| formula | symmetry | theory | estimated energy gap [eV] |
|---|---|---|---|
| CSnTaTi | P-6m2, No. 187 | ML-DFT-r2SCAN | 0.0 |
| Mn<sub>3</sub>O<sub>14</sub>Sb<sub>3</sub>Y<sub>2</sub> | C2/m, No. 12 | ML-r2SCAN+U | 1.3 |
| Mn7PdN2 | P4/mmm | ML-DFT-r2SCAN | 0.0 |
| BeMg<sub>3</sub>S<sub>4</sub> | R3m, No. 160 | ML-r2SCAN+rVV10 | 3.6 |